# Output of a DFT surrogate for known or invented materials (not first-principles results)

With ML-r2SCAN+rVV10, we obtain for Sr$_{2}$CaSe$_{3}$ (P$\bar{3}$m1, No. 164) a vibrational zero-point energy of 24.5 meV/atom.

With ML-r2SCAN+rVV10, we obtain for SrGeS$_{2}$ (P2$_{1}$/c, No. 14) a Young modulus of 54 GPa.

Calculations on Zn5Si2As3Pt30 (Pmmn) with ML-DFT (r2SCAN) yield an atomisation energy per atom of 5.23 eV per atom.

Calculations on Cs3FeH7 (P21/m) with ML-DFT (r2SCAN) yield a c-axis hole effective mass of 27.9 m_e.

With ML-DFT (r2SCAN), we obtain for LiNiBa$_{2}$ (Fm$\bar{3}$m, No. 225) an energy of the lowest-lying plasmon of 6.4 eV.

Calculations on CaAg2SnSeS3 (P1) with ML-r2SCAN+rVV10 yield a 13 component of the elastic stiffness tensor in Voigt notation of 34 GPa.

Calculations on PbNi$_{3}$(As$_{2}$O$_{7}$)$_{2}$ (P2$_{1}$/c, No. 14) with ML-r2SCAN+U yield an energy separation to the next valence band of the same spin of 0.000 eV.

Calculations on La6Ir3Sn (I4/mcm) with ML-DFT (r2SCAN) yield a smallest eigenvalue of the unscreened plasma frequency tensor of 1.90 eV.

With ML-r2SCAN+rVV10 shifted to the HSE06 gap, we obtain for Ba$_{5}$Bi$_{3}$N (I4/mcm, No. 140) a refractive index at 589 nm (E ⊥ c) of 3.95.

Calculations on Fe$_{5}$N$_{8}$ (P4$_{3}$2$_{1}$2, No. 96) with ML-r2SCAN+U yield a ferromagnetic stabilization energy relative to the lowest competing magnetic order of -95 meV per magnetic atom.

With ML-DFT (r2SCAN), we obtain for LuEu (Imm2) a longitudinal wave speed c$_{L}$ of 2.56 km s⁻¹.

Calculations on La$_{3}$Pd$_{2}$Au$_{4}$ (C2/m, No. 12) with ML-DFT (r2SCAN) yield a percentage of solar radiation absorbed by an opaque slab of 45.0 %.

With ML-r2SCAN+rVV10, we obtain for Np$_{2}$Pd (Cmcm, No. 63) an abs(P(E$_{F}$)) of 1.3 %.

With ML-r2SCAN+rVV10, we obtain for Re$_{2}$NS$_{2}$Br$_{11}$ (C2/c, No. 15) a cohesive energy with SOC of 2.90 eV per atom.

Calculations on Ca$_{3}$SO$_{5}$Cl$_{2}$ (Cmcm, No. 63) with ML-DFT (r2SCAN) yield a predicted slope of the minimum direct gap vs. ln(V/V$_{0}$) of -2.42 eV.

Calculations on CaAs2IrO8 (Cmmm) with ML-DFT (r2SCAN) yield a maximum sphere-projected spin moment of 0.47 Bohr magnetons.

Calculations on NaHoCl4 (P-1) with ML-r2SCAN and r2SCAN+rVV10 yield a wavenumber of the highest-lying longitudinal polar phonon of 306 cm^-1.

With ML-DFT (r2SCAN), we obtain for La$_{2}$Ni$_{3}$RuIn$_{4}$ (P$\bar{4}$m2, No. 115) a longitudinal wave speed c$_{L}$ of 3.92 km s⁻¹.

Calculations on Cs4Li2PuTe5Se2 (Cmc21) with ML-r2SCAN+rVV10 shifted to the HSE06 gap yield a refractive index extrapolated to infinite wavelength of 2.67.

With ML-DFT (r2SCAN), we obtain for Ir$_{16}$SnSi$_{15}$ (Cm, No. 8) a reflectivity at 633 nm of 42.7 %.

Calculations on Mn$_{2}$FeTaS$_{6}$ (P1, No. 1) with ML-r2SCAN+U shifted to the HSE06 gap yield an optical constant n at 589 nm of 3.59.

Calculations on Nb$_{4}$InNiGa$_{2}$ (P$\bar{6}$m2, No. 187) with ML-DFT (r2SCAN) yield a ρλ of 20.2 ×10⁻¹⁶ Ω m².

Calculations on In$_{8}$Ru$_{2}$WN (P3m1, No. 156) with ML-DFT (r2SCAN) yield a maximum sphere-projected spin moment of 0.46 Bohr magnetons.

With ML-DFT (r2SCAN), we obtain for Ga$_{11}$Ni$_{16}$ (P$\bar{4}$m2, No. 115) a hyperbolic spectral bandwidth Δ(ħω) of 0.000 eV.

With ML-DFT (r2SCAN), we obtain for ZnGeWO$_{6}$ (P$\bar{3}$1c, No. 163) a 33 component of the elastic stiffness tensor in Voigt notation of 170 GPa.

With ML-DFT (r2SCAN), we obtain for Sc3AsO6 (R-3) an integrated molar absorption coefficient of the strongest IR band of 2669 km/mol.

With ML-r2SCAN+rVV10, we obtain for Ba$_{6}$Te$_{3}$Se$_{2}$S (C2/m, No. 12) (at a temperature of 300 K) a phonon frequency below which 50% of the heat is carried of 39.8 cm^-1.

Calculations on ScAuGe$_{2}$ (P4/mmm, No. 123) with ML-DFT (r2SCAN) yield a B of 101 GPa.

With ML-r2SCAN, against HSE06's band edges, we obtain for interstitial H in BSb (P63mc) a depth of the defect's deepest level from the nearer band edge of 0.344 eV.

With ML-DFT (r2SCAN), we obtain for ScTc$_{3}$Si (Pm, No. 6) a volume of 15.4 A^3/atom.

Calculations on Al$_{3}$I$_{2}$BrO$_{9}$F$_{6}$ (P$\bar{4}$, No. 81) with ML-DFT (r2SCAN) yield a universal anisotropy index A^U of 1.00.

With ML-DFT (r2SCAN), we obtain for cubic RuGaCrZnVAl₁₂ (F4̄3m) a reflectivity at 633 nm of 58.8 %.